ML-r2SCAN+D3 gives non-crystalline Si₀.₁As₀.₃₂Te₀.₃₅Se₀.₂₃ (remark: a learned potential made the glass) a predicted bandgap without tail states of 1.32 eV.
ML-HSE06 predicts that non-crystalline SiMgOxNy (Si:Mg = 86:14, O:N = 79:21) (remark: a learned potential made the glass) has a predicted gap with tail states of 4.76 eV.
ML-r2SCAN+D3 predicts that amorphous As29Si23S38Te10 (remark: a learned potential made the glass) has a predicted bandgap without tail states of 1.92 eV.
ML-HSE06 predicts that non-crystalline Si₀.₂₈Sb₀.₁₈Te₀.₀₆Se₀.₄₈ (remark: a learned potential made the glass) has a predicted bandgap without tail states of 2.13 eV.
ML-r2SCAN predicts that non-crystalline SiLaOxNy (Si:La = 70:30, O:N = 90:10) (remark: a learned potential made the glass) has a predicted gap with tail states of 3.82 eV.
ML-r2SCAN+D3 predicts that non-crystalline Ge₀.₃₄Sb₀.₁₈Te₀.₄₈ (remark: a learned potential made the glass) has a predicted bandgap without tail states of 0.94 eV.
ML-HSE06 predicts that non-crystalline Ga₀.₁₂Ge₀.₂₁Si₀.₃₈S₀.₂₉ (remark: a learned potential made the glass) has a predicted bandgap without tail states of 1.97 eV.
ML-r2SCAN+D3 gives non-crystalline Si₀.₁₆Sb₀.₂Se₀.₄₈S₀.₁₆ (remark: a learned potential made the glass) a predicted bandgap without tail states of 1.98 eV.
ML-r2SCAN predicts that non-crystalline Ga₀.₄₈Sc₀.₂₉La₀.₂Y₀.₀₃O₁.₅ (remark: a learned potential made the glass) has a predicted gap with tail states of 3.76 eV.
ML-r2SCAN+D3 predicts that non-crystalline Si₀.₃₂Se₀.₆₈ (remark: a learned potential made the glass) has a predicted bandgap without tail states of 2.40 eV.
ML-HSE06 predicts that non-crystalline Ge₀.₁₁Si₀.₁₈Se₀.₇₁ (remark: a learned potential made the glass) has a predicted bandgap without tail states of 2.59 eV.
ML-r2SCAN predicts that non-crystalline Sr₀.₅₂Al₀.₃₄Si₀.₁₄O₁.₃₁ (remark: a learned potential made the glass) has a predicted gap with tail states of 3.77 eV.